Estimated by a model fitted to DFT

estimated r2SCAN+rVV10 run on Ir₃Si (001)/RhSi (100) stack finished: work of separation = 4.2 J/m²
estimated r2SCAN+rVV10 run on V₅Si₃ (101)/Na₃Sb (101̄0) stack (remark: this method failed a lab check: work of separation) finished: work of separation = 1.2 J/m²
estimated r2SCAN+rVV10 run on Ba(110) on MgWO4(010) (wolframite structure) (remark: this method failed a lab check: a work of adhesion's change between two substrates) finished: work of separation = 1.1 J/m²
estimated r2SCAN+rVV10 run on Pm-3n Nb3Sn(100) on F-43m InP(100) (remark: this method failed a lab check: work of separation) finished: work of separation = 3.1 J/m²